| compound | space group | functional | remark | maximum zone-center phonon frequency (no LO-TO splitting) [1/cm] |
|---|---|---|---|---|
| orthorhombic SrCu2O3 | Pmmn, #59 | ML-PBEsol+U | without LO-TO splitting | 607 |
| rhombohedral TmMo6Se8 | R-3, #148 | ML-r2SCAN meta-GGA | without LO-TO splitting | 318 |